W2Co3Ru3 [Pm] was studied in ML-r²SCAN, where its electrical resistivity times electron MFP equals 16.3 ×10⁻¹⁶ Ω m².

Ga2Rh3Zn3 [Immm] was studied in ML-r²SCAN, where its electrical resistivity times electron MFP equals 15.6 ×10⁻¹⁶ Ω m².